* Pnma Pt2Ge3(100) on Fd-3m Si(100): ML-r2SCAN+rVV10 with HSE06 band edges (remark: this method failed a lab check) electron barrier 0.7 eV
* P63/mmc Hf(0001) on P-3m1 CaMg2N2(10-11), fit 2: ML-r2SCAN+rVV10 with HSE06 band edges (remark: this method failed a lab check) electron barrier 1.3 eV
* Fm-3m Co2MnSi(110) on F-43m CdSe(110): ML-r2SCAN+rVV10 with HSE06 band edges (remark: this method failed a lab check) electron barrier -0.5 eV
* P4/mbm Hf3Si2(100) on R3m RbIO3(11-20): ML-r2SCAN+rVV10 with HSE06 band edges (remark: this method failed a lab check) electron barrier 1.3 eV
* tetragonal Y₂BiO₂(101)/rhombohedral Sr₃P₂O₈(0001): ML-r2SCAN+rVV10 with HSE06 band edges (remark: this method failed a lab check) electron barrier 3.1 eV
* cubic Co₂MnGa(100)/cubic KMgF₃(100): ML-r2SCAN+rVV10 with HSE06 band edges (remark: this method failed a lab check) electron barrier 3.5 eV
* cubic LaMg(100)/tetragonal PrOBr(001): ML-r2SCAN+rVV10 with HSE06 band edges (remark: this method failed a lab check; 4f levels left out) electron barrier 0.6 eV
* TaAl₃(101) [I4/mmm]/orthorhombic SrBi₂Ta₂O₉(100): ML-r2SCAN+rVV10 with HSE06 band edges (remark: this method failed a lab check) electron barrier 0.7 eV
* monoclinic NbSb₂(001)/orthorhombic Te₂SO₇(110): ML-r2SCAN+rVV10 with HSE06 band edges (remark: this method failed a lab check) electron barrier 2.3 eV
* P63/mmc Zr(10-11) on R-3m Ba3As2O8(0001): ML-r2SCAN+rVV10 with HSE06 band edges (remark: this method failed a lab check) electron barrier 0.8 eV
* body-centered tetragonal In(101)/hexagonal LiO(0001): ML-r2SCAN+rVV10 with HSE06 band edges (remark: this method failed a lab check) electron barrier 2.9 eV
* P63/mmc Dy(10-10) on R-3m Ba3As2O8(0001), fit 2: ML-r2SCAN+rVV10 with HSE06 band edges (remark: this method failed a lab check; 4f levels left out) electron barrier 0.7 eV
* β′-NbRu(101)/cubic Si(100), coincidence cell 3: ML-r2SCAN+rVV10 with HSE06 band edges (remark: this method failed a lab check) electron barrier 0.6 eV
* orthorhombic Mo₂C(010)/hexagonal ZnO(0001)A: ML-r2SCAN+rVV10 with HSE06 band edges (remark: this method failed a lab check) electron barrier 0.1 eV
* C15 YNi₂(111)/trigonal BaMg₂As₂(0001): ML-r2SCAN+rVV10 with HSE06 band edges (remark: this method failed a lab check) electron barrier 0.3 eV
* Pnma HfSi(110) on P63/mmc YSF(0001): ML-r2SCAN+rVV10 with HSE06 band edges (remark: this method failed a lab check) electron barrier 0.6 eV
* trigonal Ta₂C(01-11)/rhombohedral RbTmS₂(0001): ML-r2SCAN+rVV10 with HSE06 band edges (remark: this method failed a lab check; 4f levels left out) electron barrier 3.0 eV
* TaN(10-10) [P-6m2]/cubic BaF₂(111), coincidence cell 2: ML-r2SCAN+rVV10 with HSE06 band edges (remark: this method failed a lab check) electron barrier 3.7 eV
* cubic VN(100)/δ-ZnCl₂(010): ML-r2SCAN+rVV10 with HSE06 band edges (remark: this method failed a lab check) electron barrier 1.7 eV
* C49 ZrSi₂(021)/cubic ZnGa₂O₄(100): ML-r2SCAN+rVV10 with HSE06 band edges (remark: this method failed a lab check) electron barrier 0.5 eV
* hexagonal TaB₂(10-12)/cubic BaSnO₃(100): ML-r2SCAN+rVV10 with HSE06 band edges (remark: this method failed a lab check) electron barrier -0.5 eV
* fcc Al(111)/tetragonal Ba₂PbO₄(001): ML-r2SCAN+rVV10 with HSE06 band edges (remark: this method failed a lab check) electron barrier -0.2 eV
* orthorhombic Ni₃B(010)/L-Mg₂NF(001): ML-r2SCAN+rVV10 with HSE06 band edges (remark: this method failed a lab check) electron barrier 1.5 eV
* cubic FeCo(110)/orthorhombic YF₃(010): ML-r2SCAN+rVV10 with HSE06 band edges (remark: this method failed a lab check) electron barrier 3.7 eV